ML estimates for known or invented materials (not simulated directly):

According to ML-r2SCAN shifted to the HSE06 gap, LiBaAgSiS4 in I-4 has a long-wavelength limit of the optical refractive index n∞ of 2.2.

According to ML-r2SCAN shifted to the HSE06 gap, BeNF in C2/m has a long-wavelength birefringence of 0.3.